These calculated values have been blurred a little, so none is exact

alpha-Al2O3 in R-3c, Hf on Al's site next to Zn on Al's site
functional: approximate HSE06
remark: Hf_Al–Zn_Al(-2) is lower with its parts further apart
-1/-2 level, VBM-referenced: 7.72 eV